## non-crystalline lanthanum tantalum titanium oxide (La0.45Ta0.38Ti0.17O1.965)
ML-r2SCAN results
remark: a learned potential made the glass
static relative permittivity: 21.9

## non-crystalline Se-Ge-In (32 at.% Ge and 23 at.% In, balance Se)
ML-r2SCAN results
remark: a learned potential made the glass
static relative permittivity: 25.3

## non-crystalline PSiON (20.4 at.% P, 10.5 at.% Si, 62.8 at.% O and 6.2 at.% N)
ML-r2SCAN results
remark: a learned potential made the glass
static relative permittivity: 4.66

## non-crystalline SiInBON (20.3 at.% Si, 13.1 at.% In, 5 at.% B, 49.3 at.% O and 12.3 at.% N)
ML-r2SCAN results
remark: a learned potential made the glass
static relative permittivity: 8.8

## non-crystalline HfSiON (31.6 at.% Hf, 3.5 at.% Si, 54.5 at.% O and 10.4 at.% N)
ML-r2SCAN results
remark: a learned potential made the glass
static relative permittivity: 19.2

## non-crystalline gallium zinc oxide (Ga0.68Zn0.32O1.34)
ML-r2SCAN results
remark: a learned potential made the glass
static relative permittivity: 11.6

## non-crystalline Ge-Si-Te (30 at.% Si and 21 at.% Te, balance Ge)
ML-r2SCAN results
remark: a learned potential made the glass
static relative permittivity: 19.8

## non-crystalline tin tungsten zinc oxide (Sn0.68W0.27Zn0.05O2.22)
ML-r2SCAN results
remark: a learned potential made the glass
static relative permittivity: 14.0

## non-crystalline lead barium aluminum oxide (Pb0.52Ba0.44Al0.04O1.02)
ML-r2SCAN results
remark: a learned potential made the glass
static relative permittivity: 15.2

## non-crystalline SiAlON (39.1 at.% Si, 3.9 at.% Al, 2.8 at.% O and 54.1 at.% N)
ML-r2SCAN results
remark: a learned potential made the glass
static relative permittivity: 8.7

## amorphous Ge41As14Te45
ML-r2SCAN results
remark: a learned potential made the glass
static relative permittivity: 26.4

## non-crystalline tin indium gallium zinc oxide (Sn0.3In0.28Ga0.23Zn0.19O1.555)
ML-r2SCAN results
remark: a learned potential made the glass
static relative permittivity: 14.5

## amorphous Si32Sn46S22
ML-r2SCAN results
remark: a learned potential made the glass
static relative permittivity: 21.8

## amorphous Ta52B48 oxide
ML-r2SCAN results
remark: a learned potential made the glass
static relative permittivity: 11.1

## non-crystalline HfSiAlON (26 at.% Hf, 5.5 at.% Si, 3.1 at.% Al, 60.8 at.% O and 4.6 at.% N)
ML-r2SCAN results
remark: a learned potential made the glass
static relative permittivity: 15.8

## non-crystalline lanthanum strontium zirconium oxide (La0.44Sr0.33Zr0.23O1.45)
ML-r2SCAN results
remark: a learned potential made the glass
static relative permittivity: 21.0

## non-crystalline Te-In-Ge (28 at.% In and 21 at.% Ge, balance Te)
ML-r2SCAN results
remark: a learned potential made the glass
static relative permittivity: 25.6

## non-crystalline magnesium silicon oxide (Mg0.58Si0.42O1.42)
ML-r2SCAN results
remark: a learned potential made the glass
static relative permittivity: 7.6

## non-crystalline silicon scandium aluminum oxide (Si0.49Sc0.29Al0.22O1.745)
ML-r2SCAN results
remark: a learned potential made the glass
static relative permittivity: 7.9

## non-crystalline zinc boron zirconium oxide (Zn0.55B0.34Zr0.11O1.28)
ML-r2SCAN results
remark: a learned potential made the glass
static relative permittivity: 11.1

## non-crystalline Sc-doped Al2O3 (21 cation % Sc)
ML-r2SCAN results
remark: a learned potential made the glass
static relative permittivity: 10.6

## amorphous In93Zn5Lu2 oxide
ML-r2SCAN results
remark: a learned potential made the glass
static relative permittivity: 15.9

## non-crystalline Al-Bi-O (cation ratio Al:Bi = 62:38)
ML-r2SCAN results
remark: a learned potential made the glass
static relative permittivity: 14.9

## amorphous Bi55P45 oxide
ML-r2SCAN results
remark: a learned potential made the glass
static relative permittivity: 17.4